Estimates for ideal, clean interfaces

1. orthorhombic RuB2 (001) on top of hexagonal Pd2Si (11-21): ML-predicted r2SCAN+rVV10 work per unit area to separate the interface into two free surfaces 3.52 J/m2
2. orthorhombic antiperovskite Sr3SiO (100) on top of pyrochlore Gd2Sn2O7 (110): ML-predicted r2SCAN+rVV10 work per unit area to separate the interface into two free surfaces 1.37 J/m2
3. monoclinic AlNbO4 (20-1) on top of orthorhombic GeSe (001): ML-predicted r2SCAN+rVV10 work per unit area to separate the interface into two free surfaces 0.45 J/m2
4. tetragonal AlInAs2 (001) [zincblende (100)] on top of orthorhombic Sr3Sn2O7 (100): ML-predicted r2SCAN+rVV10 work per unit area to separate the interface into two free surfaces 1.01 J/m2
5. Pnma Nb2C(201) on Pm-3m NdZn(110): ML-predicted r2SCAN+rVV10 work per unit area to separate the interface into two free surfaces 3.02 J/m2
6. bcc V (110) on top of cubic Y3Al5O12 (110): ML-predicted r2SCAN+rVV10 (remark: this method failed a lab check: work of separation) work per unit area to separate the interface into two free surfaces 2.37 J/m2
7. Pm-3m TiIr3(111) on Fm-3m Pd(111): ML-predicted r2SCAN+rVV10 work per unit area to separate the interface into two free surfaces 4.97 J/m2
8. orthorhombic V3B4 (001) on top of cubic ScAl3 (111): ML-predicted r2SCAN+rVV10 work per unit area to separate the interface into two free surfaces 3.82 J/m2
9. cubic TbHg (110) on top of orthorhombic Ti6Ge5 (110): ML-predicted r2SCAN+rVV10 work per unit area to separate the interface into two free surfaces 2.51 J/m2
10. I-42d CuInTe2(001) on P63/mmc GaSe(0001): ML-predicted r2SCAN+rVV10 work per unit area to separate the interface into two free surfaces 0.18 J/m2
11. tetragonal BaTiO3 (100) on top of trigonal SrZn2P2 (0001): ML-predicted r2SCAN+rVV10 work per unit area to separate the interface into two free surfaces 0.93 J/m2
12. hexagonal Zr5Al3C (0001) on top of orthorhombic Ru2Si (100): ML-predicted r2SCAN+rVV10 work per unit area to separate the interface into two free surfaces 4.79 J/m2
13. Pm-3m LaSn3(110) on P6/mmm YCu5(11-21): ML-predicted r2SCAN+rVV10 work per unit area to separate the interface into two free surfaces 2.25 J/m2
14. hexagonal Ru (0001) on top of hexagonal LiPd (10-10): ML-predicted r2SCAN+rVV10 work per unit area to separate the interface into two free surfaces 3.68 J/m2
15. rhombohedral GaF3 (10-14) on top of monoclinic BiSe2 (100): ML-predicted r2SCAN+rVV10 work per unit area to separate the interface into two free surfaces 0.72 J/m2
16. cubic CsH (110) on top of cubic BaS (100): ML-predicted r2SCAN+rVV10 work per unit area to separate the interface into two free surfaces 0.46 J/m2
17. monoclinic Nb2Se (001) on top of hexagonal TaB2 (10-12): ML-predicted r2SCAN+rVV10 work per unit area to separate the interface into two free surfaces 2.11 J/m2
18. cubic HfRu (111) on top of cubic LuRh2 (111): ML-predicted r2SCAN+rVV10 work per unit area to separate the interface into two free surfaces 4.05 J/m2
19. bct Pa (101) on top of orthorhombic Cu2GeTe3 (010): ML-predicted r2SCAN+rVV10 work per unit area to separate the interface into two free surfaces 2.45 J/m2
20. orthorhombic Ni3B (010) on top of rhombohedral Ni3S2 (01-12): ML-predicted r2SCAN+rVV10 work per unit area to separate the interface into two free surfaces 3.88 J/m2
21. orthorhombic Cu2GeTe3 (121) on top of cubic LaPt2 (111): ML-predicted r2SCAN+rVV10 work per unit area to separate the interface into two free surfaces 2.49 J/m2
22. cubic Ni3Ge (100) on top of hexagonal Ti2InN (0001): ML-predicted r2SCAN+rVV10 work per unit area to separate the interface into two free surfaces 5.69 J/m2
23. Zr(0001) on LiCl(001) (rock salt structure): ML-predicted r2SCAN+rVV10 (remark: this method failed a lab check: a work of adhesion's change between two substrates) reversible work per unit area to separate the interface into two free surfaces 0.52 J/m2
24. Pm-3n Nb3Ge(100) on R-3m MgCN2(11-20): ML-predicted r2SCAN+rVV10 (remark: this method failed a lab check: work of separation) work per unit area to separate the interface into two free surfaces 1.51 J/m2